Neural-network predictions for materials that may not exist (not calculations):

ML-HSE06 run on KSe3O6F [P-4m2] finished: high-frequency dielectric constant = 2.89
ML-r2SCAN run on Ge5Li [P2] finished: E_f = -0.07 eV atom⁻¹
ML-r²SCAN+rVV10 run on V2O5(001) covered by YB12(111) (remark: this method failed a lab check) finished: work of separation = 2.23 J m⁻²
ML-r²SCAN+rVV10 run on C4N5S3 [P-1] finished: average electron effective mass = 5.8 m0
ML-r2SCAN run on BaAl2SiP4 (102) surface [I-42m] finished: ionisation energy = 4.71 eV
ML-r²SCAN with hybrid band edges run on amorphous Hf0.8Ga0.2O1.9/ML WSe2 gate stack (remark: a learned potential made the glass; this method failed a lab check) finished: barrier height for electrons going from WSe2 to Hf0.8Ga0.2O1.9 = 1.29 eV
an ML model of a dielectric-dependent hybrid + spin-orbit coupling run on junction between Ba0.5Pb0.5Sn0.5Ti0.5O3 and SrZrO3, pseudomorphic on NdScO3(001) (remark: this method failed a lab check) finished: barrier height for holes going from Ba0.5Pb0.5Sn0.5Ti0.5O3 to SrZrO3 = 0.79 eV
ML-r2SCAN run on CsTi6Ru8Ni8Al8As2 [P4/mmm] finished: K_0 = 89 GPa
ML-r²SCAN with HSE06's shift run on a-Si0.59Al0.41O1.514N0.187 (remark: a learned potential made the glass; this method failed a lab check) finished: predicted Tauc gap = 6.01 eV
ML-r2SCAN run on Sr3O2(SO4) [I41/a], temp. 300 K finished: lattice thermal conductivity κ_pure of isotopically pure material = 1.35 W m-1 K-1
ML-r²SCAN+rVV10 run on monolayer ZrS2 on Ir(111) finished: unrelaxed W_sep = 1.67 J m⁻²
ML-r2SCAN run on CuZn3InS5 (010) surface [Cm] finished: ionisation energy = 5.30 eV
ML-r²SCAN+U run on Bi2NiRuO6 [R3] finished: average electron effective mass = 3.5 m0
ML-r2SCAN run on SrB2S4 [Cc], (13-3) surface finished: ionisation energy = 5.82 eV
ML-HSE06 run on Mg2AlRu [P21/m] finished: predicted energy band gap = 0.00 eV
ML-r2SCAN run on BaPoO3 [R3c], (01-15) surface finished: ionisation energy = 4.69 eV
ML-r²SCAN+D3 run on a-Al13As12Se47S28 (remark: a learned potential made the glass) finished: formation energy = -0.24 eV atom⁻¹
ML-r²SCAN+rVV10 with HSE06 band edges run on Ta(110) in contact with La2SiO5(100) finished: n-type Schottky barrier = 1.82 eV
ML-r²SCAN+rVV10 run on monolayer GaTe on TiS2 finished: unrelaxed W_sep = 0.24 J m⁻²
ML-r²SCAN+rVV10 run on BaCe4S8 [R-3m] finished: K_0 = 36.9 GPa
ML-r2SCAN run on amorphous HfO2 with a largely disordered Hf3Ni metal gate, with 7 interfacial O atoms per nm² (remark: a learned potential made the glass) finished: rigid work of separation = 3.65 J m⁻²
ML-r²SCAN+rVV10 run on Nb(110) in contact with Ti-terminated Ti2SC(0001) (remark: this method failed a lab check) finished: work of separation = 4.21 J m⁻²
an ML model of the study of a defect (r²SCAN+rVV10, against HSE06's band edges) run on SnAsSe [Pnna], Ag_i (remark: further charges may be stable) finished: defect formation energy (DFE) with E_F at the center of the band gap, under defect-favoring growth conditions = 0.63 eV
ML-RPBE run on Pd3Ni (112) surface [I4/mmm] finished: C adsorption energy (RPBE) = 2.19 eV